Surrogate-model predictions

zinc selenide, Cr interstitial adjacent to a C interstitial (Cr_{i}–C_{i}) by surrogate HSE06 (remark: shallow levels aren't counted) => transition level above valence band (+1/0) 1.36 eV
β-Ga2O3 (C2/m), Zr on Ga's site next to interstitial Cr by ML-predicted HSE06 (remark: shallow levels aren't counted) => transition level above valence band (+4/+3) 1.01 eV
gallium arsenide, interstitial S (S_{i}) diffusion, q=+2 by estimated HSE06 => migration barrier 1.42 eV
3C-SiC (F-43m), Zn on C's site next to Zn on Si's site by ML-estimated HSE06 (remark: shallow levels aren't counted) => transition level below conduction band (-1/-2) 0.39 eV
indium phosphide, interstitial Pt (Pt_{i}) diffusion, q=+2 by ML-estimated HSE06 => migration barrier 1.05 eV
theta-alumina (C2/m, monoclinic), substitutional N impurity at the O site adjacent to a substitutional Cl impurity at the O site (N_{O}–Cl_{O}) by estimated HSE06 => binding energy (positive if they attract) (Cl_O(+1) + N_O(-1) → Cl_O–N_O(0)) 0.74 eV
cubic boron arsenide (F-43m, cubic), Cr interstitial adjacent to an As-site vacancy (Cr_{i}–V_{As}) by surrogate HSE06 (remark: shallow levels aren't counted) => transition level above valence band (0/-1) 1.48 eV
diamond cubic Si (Fd-3m), interstitial Cl next to interstitial Na by surrogate HSE06 => binding energy (positive if they attract) (Fermi level at the valence band's top) -0.06 eV
gallium nitride, Co interstitial adjacent to a substitutional Na impurity at the Ga site (Co_{i}–Na_{Ga}) by ML-estimated HSE06 => binding energy (positive if they attract) (Na_Ga(-2) + Co_i(+2) → Na_Ga–Co_i(0)) 2.69 eV
zinc oxide, migration of the Mn_{Zn}–V_{Zn} pair, q=0 by ML-predicted HSE06 => migration barrier 1.45 eV
α-quartz silica (P3221, trigonal), Fe interstitial adjacent to a substitutional Al impurity at the Si site (Fe_{i}–Al_{Si}) by ML-HSE06 (remark: shallow levels aren't counted) => transition level above valence band (+1/0) 2.97 eV
gallium antimonide, migration of the La_{Ga}–V_{Ga} pair, q=-1 by ML-estimated r²SCAN => migration barrier 1.96 eV
zinc-blende Si0.5Ge0.5, substitutional S impurity at the Ge site adjacent to a substitutional Nb impurity at the Si site (S_{Ge}–Nb_{Si}), ordered alloy by ML-estimated HSE06 => binding energy (positive if they attract) (Nb_Si(0) + S_Ge(0) → Nb_Si–S_Ge(0)) 1.24 eV
ordered Hf0.5Zr0.5O2 (Pc, monoclinic), substitutional P impurity at the O site adjacent to a substitutional La impurity at the Hf site (P_{O}–La_{Hf}), ordered alloy by estimated HSE06 => binding energy (positive if they attract) (La_Hf(-1) + P_O(+1) → La_Hf–P_O(0)) 0.58 eV
IGZO (P2/m, monoclinic), substitutional Ta impurity at the Ga site adjacent to a substitutional F impurity at the O site (Ta_{Ga}–F_{O}), ordered alloy by surrogate HSE06 (remark: shallow levels aren't counted) => transition level above valence band (+3/+1) 2.97 eV
zinc-blende AlAs (F-43m), Na on Al's site next to Zr on Al's site by ML-estimated HSE06 => binding energy (positive if they attract) (Na_Al(0) + Zr_Al(+1) → Na_Al–Zr_Al(+1)) 0.26 eV
bixbyite indium oxide (Ia-3, cubic), O interstitial adjacent to a C interstitial (O_{i}–C_{i}) by surrogate HSE06 => binding energy (positive if they attract) (Fermi level at mid-gap) 1.61 eV
monoclinic ZrO2 (P21/c), Li on Zr's site next to Se on O's site by surrogate HSE06 (remark: shallow levels aren't counted) => transition level below conduction band (-1/-3) 2.5 eV
rutile TiO2 (P42/mnm), C on O's site next to Mo on Ti's site by estimated HSE06 (remark: shallow levels aren't counted) => transition level above valence band (+4/+2) 2.43 eV
beta-silicon nitride, C interstitial adjacent to a substitutional Na impurity at the Si site (C_{i}–Na_{Si}) by surrogate HSE06 => binding energy (positive if they attract) (Fermi level at the valence band's top) 2.23 eV
ceria (CeO2), Na interstitial adjacent to a substitutional Ti impurity at the Ce site (Na_{i}–Ti_{Ce}) by ML-HSE06 => binding energy (positive if they attract) (Ti_Ce(0) + Na_i(+1) → Ti_Ce–Na_i(+1)) 0.54 eV
beryllium oxide (P63mc, hexagonal), interstitial P (P_{i}) diffusion, wurtzite, q=-1 by surrogate r²SCAN => migration barrier 1.52 eV
MgO (Fm-3m), Al on Mg's site next to interstitial Fe by ML-estimated HSE06 (remark: shallow levels aren't counted) => transition level below conduction band (+1/0) 0.13 eV
carbon (Fd-3m, cubic), Cr interstitial adjacent to Cu at a substitutional site (Cr_{i}–Cu_{C}) by ML-predicted HSE06 => binding energy (positive if they attract) (between neutral defects) 7.04 eV